A fitted model's guesses for materials that may not exist (not simulated directly)

We ran ML-r2SCAN on Nb2Ru5ZnB2 (space group P4/mbm) and found that its Drude plasma frequency is 3.51 eV.

We ran ML-r2SCAN on SnTe5 (space group C2, No. 5) and found that its Drude plasma frequency is 2.79 eV.

We ran ML-r2SCAN on Be26Nb15V3Sb8 (space group Pm, No. 6) and found that its Drude plasma frequency is 1.89 eV.

When Ti2FeRu2Rh3B2 (space group Pbam, No. 55) is calculated with ML-r2SCAN, the Drude plasma frequency is 2.36 eV.

When Th8O (space group P21/c, No. 14) is calculated with ML-r2SCAN, the Drude plasma frequency is 3.25 eV.

We ran ML-r2SCAN on BaMgGa3 (space group I-4m2, No. 119) and found that its Drude plasma frequency is 4.20 eV.

We ran ML-r2SCAN on Sc4NiV2 (space group R-3m) and found that its Drude plasma frequency is 1.72 eV.

We ran ML-r2SCAN on YNiP (space group Ima2) and found that its Drude plasma frequency is 1.53 eV.